Values estimated by a neural network for materials that may not exist.

Q: What does ML-r2SCAN+rVV10 give for Sn32Co7RhSe40 (P-4, no. 81)?
A: The Js is 0.002 T.

Task: estimate the ML-DFT-r2SCAN result for SmGd2V3Ni9B3 (P-1, no. 2) (remark: 4f moments left out).
Answer: Js 0.733 T